Compound  Space group  Functional  Remark  Result
AcMgSb2  Pbcm  ML-r2SCAN  -  predicted band gap 0.00 eV
monoclinic LuVF6  C2/m  ML-r2SCAN+U  -  energy of formation -3.78 eV per atom
monoclinic YCaF5  C2/c  ML-r2SCAN  without LO-TO splitting  top optical phonon 496 cm⁻¹
SiTeO  Cc  ML-DD-RSH-CAM with spin-orbit coupling  -  predicted band gap 3.06 eV
LaYCo4  Pmmm  ML-r2SCAN  -  resistivity at 300 K 45.7 μΩ cm
monoclinic Li3Pd2H4  C2/m  ML-r2SCAN  -  plasma frequency 4.82 eV
tetragonal Na2ZnGeS4  I-4  ML-DD-r2SCANH with spin-orbit coupling  -  predicted band gap 4.59 eV
La0.5Bi0.5ScO3/YLuO3 on KNbO3(001)  -  an ML model of a dielectric-dependent hybrid + spin-orbit coupling  this method failed a lab check  electron barrier from the first layer into the second 2.22 eV